Estimated by a model fitted to DFT

film of Fm-3m NbN(100) on I41/amd YSi2(001) by ML-r²SCAN+rVV10 => work of separation 1.54 J/m^2
film of Pm-3m TbMg(111) on Fm-3m SnTe(100) by ML-r²SCAN+rVV10 (remark: this method failed a lab check: work of separation) => work of separation 2.24 J/m^2
film of C2/m Ni3Sn4(001) on I4/mcm RbN3(001) by ML-r²SCAN+rVV10 (remark: this method failed a lab check: work of separation) => work of separation 0.51 J/m^2
film of Pnma YScO3(001) on Fd-3m ZnCr2O4(110) by ML-r²SCAN+rVV10 => work of separation 2.94 J/m^2
film of C2/m Zn2V2O7(110) on I41/amd TiO2(101) by ML-r²SCAN+rVV10 => work of separation 0.97 J/m^2
Ta(110)–Sn-terminated SrSnO3(010) interface by ML-r²SCAN+rVV10 (remark: this method failed a lab check: a work of adhesion's change between two substrates) => work of separation 3.89 J/m^2
film of Pm-3m BaMoO3(111) on Fm-3m Pt(100) by ML-r²SCAN+rVV10 => work of separation 4.42 J/m^2
film of P63/mcm Y5Ge3(0001) on P6/mmm ThNi2(0001) by ML-r²SCAN+rVV10 => work of separation 3.28 J/m^2
P21/c MoO2(10-1) on I4/mmm ZrH2(101) by ML-r²SCAN+rVV10 => work of separation 2.97 J/m^2
film of Pm-3m TiTc(111) on Fm-3m Cu(110) by ML-r²SCAN+rVV10 => work of separation 3.9 J/m^2
P63/mmc NiAs(10-10) on F-43m BN(110) by ML-r²SCAN+rVV10 (remark: this method failed a lab check: work of separation) => work of separation 0.69 J/m^2
RuAl(110) on CaCO3(10−14) (calcite structure) by ML-r²SCAN+rVV10 (remark: this method failed a lab check: a work of adhesion's change between two substrates) => work of separation 0.7 J/m^2